Machine-learning estimates, not calculations

When the TiAl3-type NbGa3(001)/monoclinic Nb6C5(021) interface is calculated with ML-r2SCAN+rVV10, the work per unit area to separate the interface into two free surfaces is 3.26 J m⁻².
We ran ML-r2SCAN+rVV10 on Sb(0001) deposited on Ti-terminated Ti3AlC2(0001) (312 MAX type) (remark: this method has passed no lab check, and failed one on pairs that react) and found that its reversible work per unit area to separate the interface into two free surfaces is 2.22 J m⁻².